Machine-learning estimates for real and hypothetical materials.

With ML-DFT-r2SCAN, we obtain for a neutral Cr vacancy in Zr-V-Cr compound Zr2VCr3 (space group P63/mmc) (under chromium-rich conditions) a defect formation enthalpy ΔHf of 2.0 eV.
With ML-DFT-r2SCAN, we obtain for a neutral Ge vacancy in Ta3GeN (space group Cmcm) (under germanium-rich conditions) a defect formation enthalpy ΔHf of 1.6 eV.
With ML-DFT-PBEsol, we obtain for a neutral N vacancy in YMo2N3 (yttrium molybdenum nitride) (space group C2/m) (under nitrogen-rich conditions) a defect formation enthalpy ΔHf of 1.7 eV.
With ML-r2SCAN+rVV10, we obtain for a neutral Ga vacancy in BaGaAlSe4 (barium gallium aluminum selenide) (space group P4/nbm) (under gallium-rich conditions) a defect formation enthalpy ΔHf of 4.7 eV.
Calculations on a neutral Cs vacancy in Cs2CdGeSe2S2 (space group C2) (Cs-rich) with ML-DFT-r2SCAN yield a defect formation enthalpy ΔHf of 4.0 eV.
With ML-r2SCAN+rVV10, we obtain for a neutral I vacancy in Hg3GeI2 (space group Cmce) (under iodine-rich conditions) a defect formation enthalpy ΔHf of 2.0 eV.
With ML-r2SCAN+rVV10, we obtain for a neutral O vacancy in C13H18O2 (space group P-1) (O-rich) a defect formation enthalpy ΔHf of 3.0 eV.
Calculations on a neutral S vacancy in In5P3S3 (space group Cm) (under sulfur-rich conditions) with ML-DFT-r2SCAN yield a defect formation enthalpy ΔHf of 2.0 eV.